Properties predicted by machine learning for known or invented materials (not simulated directly).

[ML-DFT-r2SCAN] Li4(O2)6Cl (space group P21/c): hole mass = 5 m_e
[ML-DFT-r2SCAN] Rb3YNb2O8 (space group P-3m1): hole mass = 5 m_e